Machine-learning estimates, not calculations

Compound	Functional	Remark	Work per unit area to separate the interface into two free surfaces [J m-2]
Pm-3m FeRh(110) on F-43m AlSb(110)	surrogate r2SCAN+rVV10	this method failed a lab check: work of separation	2.14